Estimated by a model fitted to DFT

cubic SrPd2 (100) grown on rhombohedral NaYS2 (10-14)
functional: estimated r2SCAN+rVV10
remark: this method failed a lab check: work of separation
work of separation (WoS): 1.12 J/m2

tetragonal TiGa3 (112) grown on cubic TbHg (100)
functional: estimated r2SCAN+rVV10
work of separation (WoS): 2.75 J/m2

Cd (0001) on fluorite-type CdF2 (110)
functional: estimated r2SCAN+rVV10
remark: this method failed a lab check: a work of adhesion's change between two substrates
interfacial cleavage energy: 0.72 J/m2

D022 NbGa3 (001) grown on pyrite-type CuS2 (100)
functional: estimated r2SCAN+rVV10
work of separation (WoS): 1.61 J/m2

cubic NbO (100) grown on rhombohedral KSmS2 (10-14)
functional: estimated r2SCAN+rVV10
remark: this method failed a lab check: work of separation
work of separation (WoS): 1.62 J/m2

cubic LaNi2 (110) grown on orthorhombic Nb2C (100)
functional: estimated r2SCAN+rVV10
work of separation (WoS): 3.41 J/m2

hexagonal Y5Ge3 (10-10) grown on MoSi2-type TaNi2 (001)
functional: estimated r2SCAN+rVV10
work of separation (WoS): 3.58 J/m2

hexagonal Ti2AlC (0001) grown on tetragonal RbAlF4 (100)
functional: estimated r2SCAN+rVV10
remark: this method failed a lab check: work of separation
work of separation (WoS): 0.97 J/m2

I4/mmm WSi2(001) on P6/mmm YSi2(10-11)
functional: estimated r2SCAN+rVV10
work of separation (WoS): 2.15 J/m2

cubic Co2MnSi (110) grown on tetragonal Ga2AsP (112) [zincblende (110)]
functional: estimated r2SCAN+rVV10
remark: this method failed a lab check: work of separation
work of separation (WoS): 2.24 J/m2

orthorhombic GeS (001) grown on pyrochlore Ca2Ta2O7 (100)
functional: estimated r2SCAN+rVV10
work of separation (WoS): 0.78 J/m2

kagome CoSn (0001) grown on rhombohedral Pt3Te4 (0001)
functional: estimated r2SCAN+rVV10
work of separation (WoS): 1.54 J/m2